Task: estimate the ML-r²SCAN result for LaNi5As2 (space group P-4m2).
Answer: free-carrier plasma frequency 3.0 eV

Q: What does ML-r²SCAN give for Ti4Nb9V20Zn3C10 (space group P63/mmc)?
A: The free-carrier plasma frequency is 1.8 eV.

Task: estimate the ML-r²SCAN result for ScTiIr6 (space group P4/mmm).
Answer: free-carrier plasma frequency 5.6 eV

Task: estimate the ML-r2SCAN+rVV10 result for Ca<sub>6</sub>As<sub>2</sub>O (space group No. 14).
Answer: free-carrier plasma frequency 1.1 eV

Q: What does ML-r²SCAN give for Ca14V3Zn22Ir14 (space group P1)?
A: The free-carrier plasma frequency is 1.9 eV.

Task: estimate the ML-r²SCAN result for ordered IrGe<sub>0.5</sub>Si<sub>0.5</sub> (space group No. 11).
Answer: free-carrier plasma frequency 4.7 eV

Q: What does ML-r²SCAN give for Hf4AlGaGe2 (space group P63/mmc)?
A: The free-carrier plasma frequency is 3.4 eV.

Task: estimate the ML-r²SCAN result for YPdGe<sub>3</sub> (space group No. 10).
Answer: free-carrier plasma frequency 3.9 eV

Task: estimate the ML-r²SCAN result for ScTiPTe (space group No. 160).
Answer: free-carrier plasma frequency 1.6 eV

Q: What does ML-r²SCAN give for CrNi2Ga2 (space group Pm)?
A: The free-carrier plasma frequency is 2.9 eV.

Q: What does ML-r²SCAN give for Ti5VCo4 (space group P4/mmm)?
A: The free-carrier plasma frequency is 3.2 eV.

Task: estimate the ML-r²SCAN result for Rh<sub>3</sub>SiB (space group No. 11).
Answer: free-carrier plasma frequency 3.3 eV

Q: What does ML-r²SCAN give for GdIrZn<sub>3</sub> (space group No. 107)?
A: The free-carrier plasma frequency is 4.5 eV.

Task: estimate the ML-r²SCAN result for MgPt3Zn2 (space group Cmc21).
Answer: free-carrier plasma frequency 5.6 eV

Task: estimate the ML-r2SCAN, from the Fermi surface result for Hf<sub>6</sub>V<sub>6</sub>NiPd<sub>3</sub> (space group No. 25).
Answer: direction-averaged plasma frequency 1.9 eV

Q: What does ML-r²SCAN give for Sr<sub>5</sub>GaSi<sub>2</sub> (space group No. 140)?
A: The intraband plasma energy at the r2SCAN level is 1.6 eV.

Q: What does ML-r2SCAN+U give for BiMn<sub>7</sub>O<sub>12</sub> (space group No. 12)?
A: The free-carrier plasma frequency is 2.2 eV.

Q: What does ML-r²SCAN give for La12Ni5Bi (space group Immm)?
A: The free-carrier plasma frequency is 1.8 eV.

Task: estimate the ML-r²SCAN result for Y<sub>3</sub>Mg<sub>3</sub>ZnAu<sub>5</sub> (space group No. 164).
Answer: free-carrier plasma frequency 4.3 eV

Q: What does ML-r²SCAN give for AgMnBi<sub>2</sub> (space group No. 12)?
A: The free-carrier plasma frequency is 5.0 eV.

Task: estimate the ML-r²SCAN result for La<sub>2</sub>Ce<sub>4</sub>AuGa<sub>3</sub> (space group No. 115).
Answer: free-carrier plasma frequency 1.7 eV

Task: estimate the ML-r²SCAN result for Zr4CuBi2 (space group P1).
Answer: free-carrier plasma frequency 1.8 eV

Q: What does ML-r²SCAN give for Mg4Zn8GaNi7 (space group P42/mmc)?
A: The free-carrier plasma frequency is 4.6 eV.

Q: What does ML-r²SCAN give for Zr<sub>6</sub>Nb<sub>7</sub>Ge<sub>18</sub>B (space group No. 21)?
A: The free-carrier plasma frequency is 2.8 eV.